# Output of a DFT surrogate for materials that may not exist

We ran ML-HSE06 on CuHg2F8 (C2/m) and found that its estimated band gap is 0.04 eV. We ran ML-HSE06 on V3Ni5Sb5 (C2) and found that its estimated band gap is 0.69 eV.